Surrogate-model predictions

Compound  Case  Theory  Remark  Result
monoclinic HfO2  complex of one Mg atom in place of a host Hf atom and the O interstitial at nearest-neighbour separation  ML-predicted HSE06  shallow levels aren't counted  location of ε(0/-2) above the valence band edge 1.73 eV
wurtzite AlN  Ge on the Al site paired with W in place of one Al atom  surrogate HSE06  -  neutral binding energy 1.1 eV